Estimates, from a fitted model

As discussed, the ML-estimated stiffness coefficient C12 of RbGa is 9.2 GPa.
Subject: KAsH<sub>6</sub> ML-estimated elastic stiffness constant C12
Hi, the value is 5.2 GPa.